Estimates for ideal, clean interfaces

estimated r2SCAN+rVV10 gives P63/mmc Os(10-10) on I-42m V3S(110) a work of separation of 5.15 J/m².
estimated r2SCAN+rVV10 gives I4/mmm OsAl2(001) on P-3m1 BaMg2As2(0001) a work of separation of 1.19 J/m².
estimated r2SCAN+rVV10 gives the dicobalt boride (110) (I4/mcm)/copper(100) (Fm3̄m) interface a work of separation of 3.61 J/m².
estimated r2SCAN+rVV10 gives the ZrPtGe(100) (Pnma)/vanadium(100) (Im3̄m) interface a work of separation of 3.82 J/m².
estimated r2SCAN+rVV10 gives the niobium monoxide (100) (Pm3̄m)/pentavanadium trisilicide (100) (I4/mcm) interface a work of separation of 4.05 J/m².
estimated r2SCAN+rVV10 predicts that the PmPo(100) (Fm3̄m)/nickel oxide (100) (Fm3̄m) interface (remark: this method failed a lab check: work of separation) has a work of separation of 1.14 J/m².
estimated r2SCAN+rVV10 gives NiAl(110) on La2SiO5(100) (X1 oxyorthosilicate structure) (remark: this method failed a lab check: a work of adhesion's change between two substrates) a work of separation of 0.96 J/m².
estimated r2SCAN+rVV10 predicts that the thallium indium diselenide (100) (I4/mcm)/barium trisulfide (101) (P4̄2₁m) interface has a work of separation of 0.52 J/m².
estimated r2SCAN+rVV10 predicts that the nickel antimonide (101̄0) (P6₃/mmc)/strontium titanate (100) (Pm3̄m) interface (remark: this method failed a lab check: work of separation) has a work of separation of 0.64 J/m².
estimated r2SCAN+rVV10 predicts that the molybdenum phosphide (0001) (P6̄m2)/Hf₃Ge₂(110) (P4/mbm) interface has a work of separation of 4.53 J/m².
estimated r2SCAN+rVV10 predicts that the CoGa(111) (Pm3̄m)/RbHoS₂(0001) (R3̄m) interface (remark: this method failed a lab check: work of separation) has a work of separation of 0.42 J/m².
estimated r2SCAN+rVV10 predicts that the VIr₃(110) (Pm3̄m)/alumina(100) (C2/m) interface (remark: this method failed a lab check: work of separation) has a work of separation of 1.3 J/m².